{"formula": "KNbO3–LaIn0.25Sc0.75O3 heterointerface, strained to KTaO3 (001)", "xc": "an ML model of a dielectric-dependent hybrid+SOC", "remark": "this method failed a lab check", "electron barrier from the first layer into the second [eV]": 3.53}
{"formula": "SrTi0.75Hf0.25O3–KTaO3 heterointerface, strained to SrTiO3 (001)", "xc": "an ML model of a dielectric-dependent hybrid+SOC", "remark": "this method failed a lab check", "electron barrier from the first layer into the second [eV]": -0.13}
{"formula": "BaSnO3–Sr0.5Pb0.5Hf0.5Ti0.5O3 heterointerface, strained to CaTiO3 (001)", "xc": "an ML model of a dielectric-dependent hybrid+SOC", "remark": "this method failed a lab check", "electron barrier from the first layer into the second [eV]": 1.12}
{"formula": "Ba0.5Sr0.5Hf0.25Sn0.75O3–PbSn0.25Hf0.75O3 heterointerface, strained to BaTiO3 (001)", "xc": "an ML model of a dielectric-dependent hybrid+SOC", "remark": "this method failed a lab check", "electron barrier from the first layer into the second [eV]": -0.77}
{"formula": "Ca0.5Ba0.5SnO3–PbTi0.75Hf0.25O3 heterointerface, strained to Sr0.5Ca0.5HfO3 (001)", "xc": "an ML model of a dielectric-dependent hybrid+SOC", "remark": "this method failed a lab check", "electron barrier from the first layer into the second [eV]": 0.13}
{"formula": "β-Al0.25In0.5Ga1.25O3–β-Ga2O3 heterointerface, strained to β-Al0.5In0.25Ga1.25O3 (001)", "xc": "an ML model of a dielectric-dependent hybrid+SOC", "remark": "this method failed a lab check", "electron barrier from the first layer into the second [eV]": 0.15}
{"formula": "β-Ga1.25Al0.75O3–β-In0.25Al0.75GaO3 heterointerface, strained to β-Al1.5In0.5O3 (001)", "xc": "an ML model of a dielectric-dependent hybrid+SOC", "remark": "this method failed a lab check", "electron barrier from the first layer into the second [eV]": -0.20}
{"formula": "β-Al0.25In0.25Ga1.5O3–β-Ga1.25Al0.75O3 heterointerface, strained to β-Al1.25Ga0.75O3 (010)", "xc": "an ML model of a dielectric-dependent hybrid+SOC", "remark": "this method failed a lab check", "electron barrier from the first layer into the second [eV]": 0.91}
{"formula": "YScO3/NaSbO3 on Ba0.5Ca0.5GeO3(001)", "xc": "an ML model of a dielectric-dependent hybrid+SOC", "remark": "this method failed a lab check", "electron barrier from the first layer into the second [eV]": -3.82}
{"formula": "PbHfO3–LaGaO3 heterointerface, strained to KTa0.25Nb0.75O3 (001)", "xc": "an ML model of a dielectric-dependent hybrid+SOC", "remark": "this method failed a lab check", "electron barrier from the first layer into the second [eV]": 1.68}
{"formula": "Na0.5K0.5NbO3–Ag0.5K0.5NbO3 heterointerface, strained to La0.5Bi0.5LuO3 (001)", "xc": "an ML model of a dielectric-dependent hybrid+SOC", "remark": "this method failed a lab check", "electron barrier from the first layer into the second [eV]": -0.06}
{"formula": "PbZrO3–PbSnO3 heterointerface, strained to Ba0.5Ca0.5Sn0.75Ti0.25O3 (001)", "xc": "an ML model of a dielectric-dependent hybrid+SOC", "remark": "this method failed a lab check", "electron barrier from the first layer into the second [eV]": -0.52}